formula; functional; remark; formation energy relative to the pure elements [eV per atom]
glassy Si₀.₆₃Y₀.₂₆B₀.₁₁O₁.₈₁₅; ML-r2SCAN+rVV10; a learned potential made the glass; -3.15
glassy Ni₀.₄₃Zr₀.₁₂P₀.₄₅; ML-r²SCAN; a learned potential made the glass; -0.56
melt-quenched amorphous W₀.₆Ir₀.₃₃Pt₀.₀₇; ML-r²SCAN; a learned potential made the glass; 0.11
glassy Fe₀.₄₈Zr₀.₃₁Si₀.₁₂Te₀.₀₉; ML-r2SCAN+rVV10; a learned potential made the glass; -0.24
glassy Ge₀.₄Si₀.₃S₀.₃; ML-r2SCAN+rVV10; a learned potential made the glass; -0.09
glassy In₀.₅₃Ga₀.₂₄Zn₀.₂₃O₁.₃₈; ML-r2SCAN+rVV10; a learned potential made the glass; -1.79
amorphous Si44Ge5Se51; ML-r2SCAN+rVV10; a learned potential made the glass; -0.23
glassy Mo₀.₅₆B₀.₄₄; ML-r²SCAN; a learned potential made the glass; -0.11
glassy In₀.₄₅Sn₀.₂₆W₀.₁₈Ga₀.₁₁O₁.₉; ML-r2SCAN+rVV10; a learned potential made the glass; -1.90
glassy Al₀.₇Zn₀.₃O₁.₃₅; ML-r2SCAN+rVV10; a learned potential made the glass; -2.80
glassy Ta₀.₇₄Ga₀.₂₆O₂.₂₄; ML-r2SCAN+rVV10; a learned potential made the glass; -2.81
amorphous Co47Fe41B12; ML-r²SCAN; a learned potential made the glass; 0.04
glassy Ga₀.₁₉Te₀.₇₃S₀.₀₈; ML-r2SCAN+rVV10; a learned potential made the glass; -0.13
glassy Al₀.₆₄P₀.₁₉Ti₀.₁₇O₁.₇₇; ML-r2SCAN+rVV10; a learned potential made the glass; -3.07
glassy C₀.₈N₀.₁₃Si₀.₀₇ (2.609 g/cm3); ML-r2SCAN+rVV10; a learned potential made the glass; 0.36
glassy Fe₀.₁₂Ca₀.₁₁B₀.₀₈P₀.₆₉; ML-r²SCAN; a learned potential made the glass; -0.36
glassy Al₀.₅₅Y₀.₄₅O₁.₅; ML-r2SCAN+rVV10; a learned potential made the glass; -3.53
glassy Hf₀.₇₃Sr₀.₁₄La₀.₁₃O₁.₇₉₅; ML-r2SCAN+rVV10; a learned potential made the glass; -3.71
amorphous Mg78B22; ML-r²SCAN; a learned potential made the glass; 0.07
amorphous Sn46Si29In25 oxide; ML-r2SCAN+rVV10; a learned potential made the glass; -2.09
glassy Sn₀.₄₈In₀.₃₂Mg₀.₂O₁.₆₄; ML-r2SCAN+rVV10; a learned potential made the glass; -1.95
amorphous Zr64La15Si13Al8 oxynitride with 10% N; ML-r2SCAN+rVV10; a learned potential made the glass; -3.35
glassy TaHfLaOxNy (Ta:Hf:La = 38:34:28, O:N = 45:55); ML-r2SCAN+rVV10; a learned potential made the glass; -2.43
glassy Ge₀.₄₈Si₀.₂₈Se₀.₂₄; ML-r2SCAN+rVV10; a learned potential made the glass; 0.02